Estimates, from a fitted model

Columns: ML-estimated band gap [electron volts]; ML-estimated Young's modulus [GPa]; ML-estimated atomic volume [Å³]; ML-estimated optical dielectric constant; ML-estimated modulus of rigidity [GPa]
CuMn₂GaTe₃.₉₆O₀.₀₄: 1.55, 45.1, 29, 8, 17.0
K₂Pd₂.₉₇Ni₀.₀₃S₄: 1.52, 27.0, 23, 6.4, 10.4
Bi0.16As1.84S3: 2.11, 31.1, 23, 8, 13.0
Na2TeCl6: 2.74, 18.7, 27, 3.3, 7.2
AgGaGe₃Te₈: 0.65, 37.3, 30, 14, 14.4
Sr₀.₀₄Ba₀.₉₆Te: 3.26, 45.8, 42, 5.4, 18.4
Cd0.86Zn0.14Te: 1.61, 40.6, 33, 7.2, 15.1
K₃Ti₂Cu₀.₂₇Br₈.₇₃: 1.59, 20.0, 31, 3.5, 7.6